crystal; symmetry; system; theory; remark; (-/0) level relative to the valence band maximum [eV]
SiSeS; Cmmm; B on S's site; ML-r2SCAN+rVV10 with HSE06 band edges; further charges may be stable; 1.7
Ga2AlN3; No. 36; Al vacancy; ML-HSE06 hybrid DFT; further charges may be stable; 1.8
ZnBaP2O7; No. 2; Al on the O site; ML-r2SCAN with HSE06 band edges; further charges may be stable; 4.2
C10H24Br3HgN; No. 2; Hg vacancy; ML-HSE06 hybrid DFT; further charges may be stable; 2.0
NbLi7O6; No. 146; Nb-on-Li antisite; ML-HSE06 hybrid DFT; further charges may be stable; 4.6
CaMgC2O6; No. 148; Pd on the Ca site; ML-HSE06 hybrid DFT; further charges may be stable; 4.8
Bi2Al4O9; Pbam; N on O's site; ML-r2SCAN with HSE06 band edges; further charges may be stable; 1.8
LaPb4KSe6; No. 141; La vacancy; ML-r2SCAN+rVV10 with HSE06 band edges; further charges may be stable; 0.0
Au2CaO4; No. 88; In on the Ca site; ML-HSE06 hybrid DFT; further charges may be stable; 2.9
CoCdSe2; No. 8; F on the Se site; ML-r2SCAN+rVV10 with HSE06 band edges; further charges may be stable; 1.4
In2Ti2O7; C2/m; Co on In's site; ML-r2SCAN with HSE06 band edges; further charges may be stable; 2.5
Al2Cu2Te3Se; No. 5; Te vacancy; ML-r2SCAN+rVV10 with HSE06 band edges; further charges may be stable; 1.2
As2S3; No. 14; Ta on the As site; ML-HSE06 hybrid DFT; further charges may be stable; 2.2
AlLiK2As2; No. 64; Mg on the Al site; ML-r2SCAN+rVV10 with HSE06 band edges; further charges may be stable; 0.2
Ba2MgWO6; Fm-3m; Nb on W's site; ML-r2SCAN with HSE06 band edges; further charges may be stable; 0.8
InAgSe2; No. 122; In vacancy; ML-r2SCAN+rVV10 with HSE06 band edges; further charges may be stable; 0.4
W3Ga3Sc10N19; No. 6; Fe on the Sc site; ML-r2SCAN with HSE06 band edges; further charges may be stable; 1.9
BiCdSr2P; No. 11; Sr vacancy; ML-r2SCAN+rVV10 with HSE06 band edges; further charges may be stable; 0.0
TiCaDy2O6; No. 14; Ca-on-Ti antisite; ML-r2SCAN with HSE06 band edges; "further charges may be stable; 4f levels left out"; 0.9
K2Ba3CuSiS4; Pban; Rh on S's site; ML-r2SCAN with HSE06 band edges; further charges may be stable; 0.6
HgCr2S4; Fd-3m; Hg vacancy; ML-HSE06 hybrid DFT; further charges may be stable; 0.4
Mg2Na2AsP; No. 99; S on the P site; ML-r2SCAN+rVV10 with HSE06 band edges; further charges may be stable; 2.2
Cu4Dy4K2S9; No. 12; S vacancy; ML-r2SCAN with HSE06 band edges; "further charges may be stable; 4f levels left out"; 2.0
β-SiB3; -; C on the Si site; ML-HSE06 hybrid DFT; further charges may be stable; 1.6